Crystal; Space group; Functional; Volume-specific absorption cross-section σ_abs/V of a small sphere in H₂O (400–700 nm) [μm²/μm³]
Sc2ZnSe; Cmcm; ML-r2SCAN; 29
Sc12Ni9Pt2Se; R-3m; ML-r2SCAN; 19
Hf4CrPd; P4/mmm; ML-r2SCAN; 15
Sr2Ag5Zn12; R-3m; ML-r2SCAN; 18